Estimates for ideal, clean interfaces

formula; functional; remark; W_sep [J m⁻²]
hexagonal WB2(10-12) on top of cubic PrB6(111); ML-predicted r2SCAN+rVV10; -; 2.5
Im-3m Nb(110) on P-3m1 CaMg2Sb2(0001); ML-predicted r2SCAN+rVV10; this method failed a lab check: work of separation; 1.6
film of Pt(001) on YSi(111); ML-predicted r2SCAN+rVV10; this method has passed no lab check, and failed one on pairs that react; 4.4
I4/mmm Gd2BiO2(001) on Fm-3m CdF2(110); ML-predicted r2SCAN+rVV10; this method failed a lab check: work of separation; 2.9
cubic CeO2(110) on top of orthorhombic Ca3GeO(121); ML-predicted r2SCAN+rVV10; -; 2.2
P63/mmc Zr3Al3C5(0001) on Cmcm YGe3(010); ML-predicted r2SCAN+rVV10; -; 2.8
orthorhombic GdGaO3(100) on top of cubic CuI(110); ML-predicted r2SCAN+rVV10; -; 0.3
hexagonal ScTe(10-13) on top of hexagonal MnTe(0001); ML-predicted r2SCAN+rVV10; this method failed a lab check: work of separation; 1.1
cubic Nb(100) on top of tetragonal Nb4O5(101); ML-predicted r2SCAN+rVV10; -; 3.2
orthorhombic HfSi2(010) on top of trigonal MgO2H2(0001); ML-predicted r2SCAN+rVV10; this method failed a lab check: work of separation; 0.3
tetragonal MoSi2(001) on top of tetragonal Ba2Nb5O9(001); ML-predicted r2SCAN+rVV10; -; 1.3
tetragonal ZrH2(112) on top of rhombohedral ZnSnF6(01-12); ML-predicted r2SCAN+rVV10; this method failed a lab check: work of separation; 2.5
P63/mcm Zr5Al3C(0001) on P6/mmm ScB2(0001); ML-predicted r2SCAN+rVV10; -; 6
orthorhombic LiC(011) on top of cubic Be2C(111); ML-predicted r2SCAN+rVV10; -; 0.7
hexagonal Pt2Ge(10-10) on top of cubic Ag2O(110); ML-predicted r2SCAN+rVV10; this method failed a lab check: work of separation; 2.2
cubic BaZrO3(100) on top of tetragonal ZrSiO4(100); ML-predicted r2SCAN+rVV10; -; 1
cubic ZrC(100) on top of tetragonal AuBr(001); ML-predicted r2SCAN+rVV10; this method failed a lab check: work of separation; 0.5
hexagonal Ta2AlC(0001) on top of cubic PtAl(111); ML-predicted r2SCAN+rVV10; -; 4.6
hexagonal Ti(10-11) on top of cubic CuAu3(111); ML-predicted r2SCAN+rVV10; -; 3.9
rhombohedral RbLuS2(0001) on top of cubic KBr(100); ML-predicted r2SCAN+rVV10; -; 0.1
tetragonal PdS(101) on top of cubic RuTe2(110); ML-predicted r2SCAN+rVV10; -; 1.5
trigonal Ag2F(10-10) on top of cubic Mo(111); ML-predicted r2SCAN+rVV10; -; 2.7
cubic PrHg(111) on top of orthorhombic Nb3B4(001); ML-predicted r2SCAN+rVV10; -; 2.8
cubic LaMg(100) on top of cubic Cs2TeBr6(100); ML-predicted r2SCAN+rVV10; this method failed a lab check: work of separation; 1.4